Surrogate-model predictions (not first-principles results):

Crystal; Method; Remark; Material density [g cm⁻³]
SiZrTiOxNy glass (Si:Zr:Ti = 77:18:5, O:N = 78:22); ML-r2SCAN+rVV10; a learned potential made the glass; 3.04